Surrogate-model predictions

Task: estimate the ML-HSE06 result for the C interstitial immediately neighbouring Li substituting for Si in 4H-SiC (remark: shallow levels aren't counted).
Answer: thermodynamic +2/+1 level above the valence band 0.49 eV

Task: estimate the ML-HSE06 result for P on O's site next to interstitial Cr in monoclinic ZrO2 in P21/c (remark: shallow levels aren't counted).
Answer: transition level above valence band (-1/-2) 5.07 eV

Task: estimate the estimated HSE06 result for La on the Hf site next to interstitial Mn in monoclinic HfO2 in P21/c (remark: shallow levels aren't counted).
Answer: thermodynamic charge transition level (0/-1) from the valence band 3.71 eV

Task: estimate the ML-estimated HSE06 result for a complex of an As atom occupying a Si site and a Pd_Si substitution in silicon (remark: shallow levels aren't counted).
Answer: ε(+1/0) above the valence band maximum 0.55 eV